Machine-learning estimates, not calculations

1. tantalum digermanide (10-11) [P6222]/titanium disilicide (001) [Fddd] interface: ML-estimated r2SCAN+rVV10 work of separation 2.69 J/m²
2. dicobalt silicide (001) [Pnma]/SrMg2N2(0001) [P-3m1] interface: ML-estimated r2SCAN+rVV10 (remark: this method failed a lab check: work of separation) work of separation 1.6 J/m²